| formula | space group | case | method | remark | result |
|---|---|---|---|---|---|
| LaZr2TaC | P4/mmm | - | ML-r2SCAN meta-GGA | - | absorptive part of the interband relative permittivity at 2 eV 20.3 |
| BaYScZrO6 | #2 | - | ML-r2SCAN meta-GGA | - | net spin moment 0.000 μB/atom |
| VRe3Co12 intermetallic | #123 | - | ML-r2SCAN meta-GGA | - | DOS at the Fermi level 0.68 per eV per atom |
| LaGd(AsO4)2 | I-4m2 | - | ML-r²SCAN shifted to the HSE06 gap | - | ordinary refractive index at 589 nm 1.78 |
| Im-3m Na(100) on Pmn21 Cu2HgSiSe4(110) | - | - | ML-r²SCAN+rVV10 | - | closest atomic contact across the interface 2.77 Å |
| tetragonal NbAs(001)/rhombohedral LiCoO2(10-14) | - | - | ML-r²SCAN+rVV10 with HSE06 band edges | this method failed a lab check | Schottky barrier to the valence band 2.70 eV |
| CaTi2GeO6 | #38 | - | ML-HSE06 hybrid DFT | - | electronic polarizability volume 15.7 Å³ per formula unit |
| R-3m RbSmSe2(10-14) on P-4m2 InGaP2(112) [zincblende (110)] | - | - | ML-r²SCAN+rVV10 | - | closest atomic contact across the interface 2.61 Å |
| CaLuSc2In11Ni | #6 | - | ML-r2SCAN meta-GGA | - | elastic modulus c13 42 GPa |
| LiCaSCl | #62 | - | ML-r2SCAN meta-GGA | - | E_coh 4.19 eV per atom |
| YCr3RuRh12 intermetallic | #140 | - | ML-r2SCAN meta-GGA | - | maximum spin moment within an atomic sphere 2.63 μB |
| Y2Ni17 | R-3m | - | ML-r2SCAN meta-GGA | - | best-axis ρλ 12.8 ×10⁻¹⁶ Ω m² |
| potassium mercury tin sulfide K2HgSnS4 | #121 | - | ML-r²SCAN+rVV10 | - | energy separation to the next conduction band 1.82 eV |
| NiAl12 intermetallic | #204 | neutral vacant Al site, at the Al-rich extreme | ML-r2SCAN meta-GGA | - | ΔEf without atomic relaxation 0.79 eV |
| Sc2InAl intermetallic | #23 | - | ML-r2SCAN meta-GGA | - | volumetric mass density 4.52 g/cm³ |
| SbS2 | #12 | at a temperature of 300 K | ML-r²SCAN+rVV10 | - | median lifetime of heat-carrying phonons 6.0 ps |
| Zr2N2S | #71 | S-on-N antisite defect | ML-r²SCAN with HSE06 band edges | further charges may be stable | (0/+1) level's depth below the conduction band minimum 0.16 eV |
| La5Ag3Cu2Al15 | I4mm | - | ML-r2SCAN meta-GGA | - | predicted band gap with SOC 0.00 eV |
| Mg3Al4Ag2Ru3 intermetallic | #62 | - | ML-r2SCAN meta-GGA | - | reflectivity at the dip 41.6 % |
| rubidium neptunium chloride RbNpCl6 | #163 | - | ML-r²SCAN+rVV10 shifted to the HSE06 gap | - | energy at which direct absorption first reaches 10 per micrometre 3.61 eV |
| CsNiBr3 | P63/mmc | - | ML-r²SCAN+U+rVV10 | - | elastic modulus c13 8 GPa |
| CaSn2N4 | Pbcm | - | ML-r²SCAN+U shifted to the HSE06 gap | - | energy at which direct absorption first reaches 1 per micrometre 2.18 eV |
| FeZn2Te | P21/m | - | ML-r2SCAN meta-GGA | - | Poisson's ratio ν 0.298 |
| ScGeO | Imm2 | - | ML-r2SCAN meta-GGA | - | Poisson's ratio ν 0.307 |
| Y3OAu | #63 | - | ML-r2SCAN meta-GGA | - | LSPR quality factor −ε′/ε″ (λ = 633 nm) 0.20 |
| Ba5Ac2Pt2SeO11 | #63 | at a temperature of 300 K | ML-r2SCAN meta-GGA | - | median mean free path Λ of thermal energy carriers 9.3 nm |
| rhombohedral PdCoO2(01-12)/cubic ScN(100) | - | - | ML-r²SCAN+rVV10 with HSE06 band edges | this method failed a lab check | Schottky barrier to the valence band 0.55 eV |
| Ti5PtSi | P4/mmm | - | ML-r2SCAN meta-GGA | - | Fermi-surface rms average of vF 2.29 ×10⁵ m/s |
| Ca3MgSn4Sb4As4 | #156 | - | ML-r²SCAN+rVV10 | - | smallest eigenvalue of the unscreened plasma frequency tensor 0.73 eV |
| LaYO3 | R3c | - | ML-r2SCAN meta-GGA | - | piezoelectric voltage constant g33 maximized over crystal orientation 56 mV m/N |
| FrTaI6 | C2/c | - | ML-r²SCAN+rVV10 | - | formation enthalpy with spin-orbit coupling -0.83 eV per atom |
| rubidium sodium vanadium oxide RbNaV2O6 | #15 | - | ML-r2SCAN meta-GGA | - | refr. index 1.75 |